Estimated by a model fitted to DFT

compound & method & remark & work of separation [J/m²] \\
\hline
tetragonal Ag$_2$BaGeS$_4$(110) covered by CrB-type TaB(010) & ML-r2SCAN+rVV10 & this method failed a lab check: work of separation & 2.36 \\
rhombohedral NaTmS$_2$(10$\bar{1}$4) covered by marcasite-type NiSb$_2$(110) & ML-r2SCAN+rVV10 & this method failed a lab check: work of separation & 1.07 \\
cubic ScN(100) covered by cubic TiN(100) & ML-r2SCAN+rVV10 & this method failed a lab check: work of separation & 0.9 \\
rock-salt LaBi(100) covered by cubic ZrN(100) & ML-r2SCAN+rVV10 & - & 1.28 \\